Surrogate-model predictions

orthorhombic YSi(111)/hexagonal Ho(10$\bar{1}$0) interface
functional: ML-r2SCAN+rVV10
separation work: 2.26 J m-2

hexagonal close-packed Os(10$\bar{1}$0)/half-Heusler ZrCoBi(110) interface
functional: ML-r2SCAN+rVV10
remark: this method failed a lab check: work of separation
separation work: 3.87 J m-2

orthorhombic Ag$_3$AsS$_4$(110)/monoclinic HgCdO$_2$(100) interface
functional: ML-r2SCAN+rVV10
separation work: 0.53 J m-2

hexagonal Y$_5$Ge$_3$(0001)/hexagonal Nb$_4$AlC$_3$(0001) interface
functional: ML-r2SCAN+rVV10
separation work: 3.31 J m-2

orthorhombic Ir$_2$Si(010)/CsCl-type TbMg(100) interface
functional: ML-r2SCAN+rVV10
separation work: 3.89 J m-2

P63/m Nb3Te4(10-10) on R-3m NaN3(01-12)
functional: ML-r2SCAN+rVV10
remark: this method failed a lab check: work of separation
separation work: 0.71 J m-2

tetragonal Mo$_2$N(001)/3C-Ag(100) interface
functional: ML-r2SCAN+rVV10
separation work: 2.41 J m-2

Co(0001) bonded to MgF$_2$(101) (rutile structure)
functional: ML-r2SCAN+rVV10
remark: this method failed a lab check: a work of adhesion's change between two substrates
ideal work of separation (W$_{sep}$): 0.56 J m-2

orthorhombic Hf$_3$AlN(001)/TiO$_2$(101) [I4$_1$/amd] interface
functional: ML-r2SCAN+rVV10
remark: this method failed a lab check: work of separation
separation work: 2.36 J m-2

hexagonal Nb$_5$N$_6$(0001)/cubic PrB$_6$(111) interface
functional: ML-r2SCAN+rVV10
separation work: 1.93 J m-2

hexagonal AuSn(10$\bar{1}$1)/TiAl3-type NbGa$_3$(101) interface
functional: ML-r2SCAN+rVV10
separation work: 2.06 J m-2

orthorhombic InS(010)/monoclinic Bi$_2$In$_4$S$_9$(001) interface
functional: ML-r2SCAN+rVV10
separation work: 0.77 J m-2